# Surrogate-model predictions for known or invented materials (not first-principles results)

ML-r2SCAN gives AlHf2Ni (space group Amm2) a 633 nm reflectance of 54 %.

ML-r2SCAN gives IrPd3Ta4Y2 (space group P-4m2) a 633 nm reflectance of 55 %.

ML-r2SCAN gives CoCuTa2 (space group F-43m) a 633 nm reflectance of 55 %.

ML-r2SCAN predicts that Ag3BaSc4 (space group Pmmm) has a 633 nm reflectance of 51 %.